Estimates for ideal, clean interfaces

Ag3Sn(100)/Mo2GaC(0001) junction / surrogate r²SCAN+rVV10 / work of separation: 3.6 J/m²
LiPd(10-11)/TeO3(01-12) junction / surrogate r²SCAN+rVV10 (remark: this method failed a lab check: work of separation) / work of separation: 4.04 J/m²
ZnSe2(110)/tetragonal GeO2(110) junction / surrogate r²SCAN+rVV10 / work of separation: 0.97 J/m²
Re(0001)/LaMg3(100) junction / surrogate r²SCAN+rVV10 / work of separation: 2.77 J/m²
BeSe(111)A/Cd2GeAs4(100) junction / surrogate r²SCAN+rVV10 / work of separation: 0.77 J/m²
Fd-3m ZnAl2O4(110) on P-4m2 Ga2AsP(100) [zincblende (110)] / surrogate r²SCAN+rVV10 / work of separation: 1.23 J/m²
I4/mmm Ba2HfS4(001) on Fm-3m CdO(100) / surrogate r²SCAN+rVV10 / work of separation: 0.6 J/m²
V3Ge(100)/Au(100) junction / surrogate r²SCAN+rVV10 / work of separation: 3.33 J/m²
Co2AlSi2(01-11)/Ga(001) junction / surrogate r²SCAN+rVV10 / work of separation: 1.86 J/m²
Fe3Al2Si4(010)/VTc(110) junction / surrogate r²SCAN+rVV10 / work of separation: 3.79 J/m²
Mo2C(010)/HfTe2(0001) junction / surrogate r²SCAN+rVV10 / work of separation: 1.47 J/m²
NiS(02-21)/rhombohedral BaTiO3(11-20) junction / surrogate r²SCAN+rVV10 (remark: this method failed a lab check: work of separation) / work of separation: 0.87 J/m²